# Properties predicted by machine learning for known or invented materials

- LaAl24SnPt3W3 [Amm2]: ML-r²SCAN ρλ product along the best axis 24.0 ×10⁻¹⁶ Ω m²
- Cu2Si3Ni4Sb [Pnnn]: ML-r²SCAN ρλ product along the best axis 10.1 ×10⁻¹⁶ Ω m²
- ScRhPtZr5 [Imm2]: ML-r²SCAN ρλ product along the best axis 12.4 ×10⁻¹⁶ Ω m²
- Ca2LaScZn10Ag5 [R3m]: ML-r²SCAN ρλ product along the best axis 14.9 ×10⁻¹⁶ Ω m²
- Ca3Sc2Si6Ni4Rh3 [P1]: ML-r²SCAN ρλ product along the best axis 17.6 ×10⁻¹⁶ Ω m²
- Ta6CrRe5 [Cmmm]: ML-r²SCAN ρλ product along the best axis 13.1 ×10⁻¹⁶ Ω m²
- Ba2Sr3Al5Ge [P-6m2]: ML-r²SCAN ρλ product along the best axis 43.0 ×10⁻¹⁶ Ω m²
- Ir5Zn3 [Cmmm]: ML-r²SCAN ρλ product along the best axis 9.1 ×10⁻¹⁶ Ω m²
- Y4GaAlC2 [P-6m2]: ML-r²SCAN ρλ product along the best axis 16.7 ×10⁻¹⁶ Ω m²
- Ti3Zr2Ge3 [P63/mcm]: ML-r²SCAN ρλ product along the best axis 17.6 ×10⁻¹⁶ Ω m²
- In6Co2Rh [P4/m]: ML-r²SCAN ρλ product along the best axis 27.1 ×10⁻¹⁶ Ω m²
- PuMn2Ge9Te5 [I4/mmm]: ML-r2SCAN+rVV10 ρλ product along the best axis 32.2 ×10⁻¹⁶ Ω m²
- Ti3CTe [Cmcm]: ML-r²SCAN ρλ product along the best axis 18.7 ×10⁻¹⁶ Ω m²
- Sm9Ti3Zn2Co6Ge12 [P2/m]: ML-r²SCAN ρλ product along the best axis 31.2 ×10⁻¹⁶ Ω m²
- Sr3Ti2Sb4 [C2/m]: ML-r2SCAN+rVV10 ρλ product along the best axis 70 ×10⁻¹⁶ Ω m²
- Rh4Pt5Pd [P4/mmm]: ML-r²SCAN ρλ product along the best axis 4.70 ×10⁻¹⁶ Ω m²